crystal & space group & system & method & remark & result \\
\hline
Ba2PtAu & R3m & - & ML-optB86b-vdW & - & enthalpy of formation -0.67 eV per atom \\
Ca3V2O8 & R-3m & (10-17) surface & ML-DFT (r2SCAN) & - & surface energy 0.77 J m⁻² \\
interface of LaAlxSc1−xO3 (x = 0.25) with PbTiO3 on LaGaO3(001) & - & - & an ML model of a dielectric-dependent hybrid + spin-orbit coupling & this method failed a lab check & conduction band offset of PbTiO3 with respect to LaAl0.25Sc0.75O3 -2.86 eV \\
Ba3Sr3B2N6 & Pca2_1 & - & ML-DFT (r2SCAN) & without LO-TO splitting & ω_max(Γ) 1639 1/cm \\
amorphous Ti50La25Al25 oxide & - & - & ML-r²SCAN+rVV10 & a learned potential made the glass & formation energy -3.46 eV per atom \\
(10-12)-oriented Ca4Cu3S5 surface & P6_3/mmc & - & ML-DFT (r2SCAN) & - & surface energy 0.74 J m⁻² \\
(102)-oriented ScNi2In2 surface & P4/nmm & - & ML-DFT (r2SCAN) & - & r2SCAN-calculated hydrogen adsorption energy ΔE_H -0.74 eV \\
amorphous Ge37As11Sb4Te38S10 & - & - & ML-hybrid DFT (HSE06) & a learned potential made the glass & estimated bandgap energy with band tails omitted 1.37 eV \\
LaNb3O9 & P21/m & (10-2) surface, from the bulk band edges & ML-DFT (r2SCAN) & - & E_vac − E_VBM 7.23 eV \\
Sm2Ru3Si5 & Ibam & - & ML-DFT (r2SCAN) & - & plasma energy 1.56 eV \\
(011)-oriented RbTa3O8 surface & Ibam & - & ML-RPBE & - & adsorption energy of atomic carbon at the GGA-RPBE level 4.48 eV \\
a-(La2O3)0.869(TiO2)0.131 & - & - & ML-r²SCAN with HSE06's shift & a learned potential made the glass; this method failed a lab check & estimated Tauc optical gap 4.74 eV \\